Predictions of a model fitted to DFT for real and hypothetical materials (not calculations)

When amorphous Mg₇₈W₁₅In₇ alloy (at.%) is calculated with ML-r2SCAN (remark: a learned potential made the glass), the formation energy per atom (E_form) is 0.24 eV atom⁻¹. We ran ML-r2SCAN+rVV10 with HSE06 band edges on TaO₂(100)/KNbO₃(010) (remark: this method failed a lab check) and found that its n-type SBH is -0.18 eV. We ran ML-PBEsol on HfZnTe(211) surface (space group No. 74) and found that its WF is 4.02 eV. We ran ML-r2SCAN on amorphous Zr₄₄Al₃₆Co₂₀ alloy (at.%) (remark: a learned potential made the glass) and found that its formation energy per atom (E_form) is -0.27 eV atom⁻¹. We ran ML-r2SCAN+rVV10 on a-In₂O₃–GeO₂–HfO₂–SnO₂ (37.9 mol% In₂O₃, 35.9 mol% GeO₂, 15.2 mol% HfO₂, 11 mol% SnO₂) (remark: a learned potential made the glass) and found that its formation energy per atom (E_form) is -2.00 eV atom⁻¹. We ran ML-r2SCAN+rVV10 on Rb₃Ag₃Sb₂(0001) surface (space group No. 166) (from the bulk band edges) and found that its ionisation energy is 2.84 eV. When PtCoO₂(011̄2)/Si(100) is calculated with ML-r2SCAN+rVV10 (remark: this method failed a lab check), the work of interfacial separation is 2.54 J m-2. When cobalt vacancy migration in Co₂₁Ga₂C₆ (space group No. 225) (path: the easiest) is calculated with ML-r2SCAN on a learned potential's paths, the migration energy ΔEm is 1.56 eV. We ran ML-r2SCAN on the Te impurity in Ta at T = 550 K and found that its grain boundary segregation free energy is -0.96 eV. When Y8BiAs3Te4 (space group R-3m) is calculated with ML-r2SCAN+rVV10, the ωp is 3.51 eV. We ran ML-r2SCAN+rVV10 on AgMg(110) on YF3(001) (β-YF3 structure) (remark: this method failed a lab check) and found that its work of separation (WoS) is 0.86 J m-2. When Rb3Mg6ZnP (space group Ibam) is calculated with ML-r2SCAN, the bulk elastic modulus is 15.4 GPa. We ran ML-r2SCAN with HSE06 band edges on the point defect N_C in C₁₃H₂₂N₂O (space group No. 2) (remark: further charges may be stable) and found that its donor level (0/+1) above Ev is 1.01 eV. We ran ML-r2SCAN on SrLaRh2Ga4 (space group Amm2) and found that its modulus of rigidity (G) is 28.7 GPa. When Ni(111) bonded to Ta₂O₅(100) is calculated with ML-r2SCAN+rVV10 with HSE06 band edges, the n-type SBH is 0.95 eV. When the point defect Si_P in ordered CdGe₀.₅Sn₀.₅P₂ (space group No. 82) is calculated with ML-r2SCAN with HSE06 band edges (remark: further charges may be stable), the acceptor level (-1/0) above Ev is 0.36 eV. When Sr₄NbRu₂O₉(010) surface (space group No. 9) is calculated with ML-r2SCAN, the surface energy is 1.09 J m-2. When ordered GaSe₀.₇₅Te₀.₂₅ (space group No. 186) is calculated with ML-r2SCAN and r2SCAN+rVV10, the ε(0) is 9.3. We ran ML-r2SCAN on actinium oxyfluoride (AcOF) (space group No. 14) and found that its hole effective mass is 2.92 m0. We ran ML-r2SCAN on the Ge impurity in Co at T = 800 K and found that its grain boundary segregation free energy is -0.32 eV. When 1L-ZrNCl in contact with WSi₂(110) is calculated with ML-r2SCAN+rVV10, the rigid work of separation is 0.38 J m-2. When a-Ga₄Si₄₀Te₃₁Se₂₅ (at.%) is calculated with ML-r2SCAN+D3 (remark: a learned potential made the glass), the formation energy per atom (ΔEf) is -0.15 eV atom⁻¹. When Cu₂ZnSiTe₄(110)/rhombohedral GeTe(112̄0) is calculated with ML-r2SCAN+rVV10 (remark: this method failed a lab check), the work of interfacial separation is 0.53 J m-2. We ran ML-HSE06 on AgCd₂AlTe₄ (space group No. 31) and found that its predicted E_gap is 1.87 eV.